Rough figures, taken from calculations and perturbed at random.

Note that the approximate HSE06 hybrid DFT transition level above valence band (+1/-1) for the Ga_{Al}-Ge_{Al} complex in alpha-Al₂O₃ (R3̄c) is about 5.52 eV.
Approximate HSE06 hybrid DFT puts the metastable transition level above valence band (0/-1) for the Hf_{La}-v_{La} complex in hexagonal La₂O₃ at about 2.37 eV.
For P-3m1 Pr2O2Se(0001) on Fm-3m SrF2(111) (remark: 4f levels left out), approximate r²SCAN+rVV10 with HSE06 band edges gives the valence offset (film less substrate) as 4.69 eV.
The approximate r²SCAN (VASP, relaxed) functional places the segregation energy from the bulk for substitutional S on Ge site 3 with 1 Ti and 3 Si neighbors in layer 1 of the Si₀.₅Ge₀.₅/amorphous Ti₀.₅₀(Si,Ge)0.50 interface (sample 21) at -2.75 eV.
For substitutional Sn on Ge or Si sites at the Si₀.₅Ge₀.₅/Si(110) interface (1.19×10¹⁴ per cm²) (remark: the alloy is an ordered stand-in), the segregation energy (from the interior of Si0.5Ge0.5) at the approximate r2SCAN meta-GGA level of theory is about 0.1 eV.
What does approximate r²SCAN+rVV10 with HSE06 band edges give for the valence offset (film less substrate) of P4₁2₁2 SiO₂ (101) on top of P3̄m1 Ba₅Ta₄O₁₅ (0001)? -3.80 eV.
